Estimated by a model fitted to DFT

estimated r2SCAN+rVV10 gives I41md NbP(101) on P63/mmc InSe(0001) (remark: this method failed a lab check: work of separation) a work of separation of 0.7 J/m². estimated r2SCAN+rVV10 predicts that the perovskite CaSnO3 (010)/BaO (100) interface has a work of separation of 2.6 J/m².